Compound  Space group  Case  Functional  Result
amorphous Si56Al24La20 oxide  -  -  an ML model of a learned potential  density (d) 3.2 g cm⁻³
AuGaZrO4  C2/c  -  ML-r²SCAN+rVV10  electron effective mass m* 0.6 m0
Zr2Co3Au  P63/mmc  -  ML-PBEsol  B0 191 GPa
MgCdTeSe  R3m  (11-20) surface, from the bulk band edges  ML-r²SCAN+rVV10  ionization energy 5.5 eV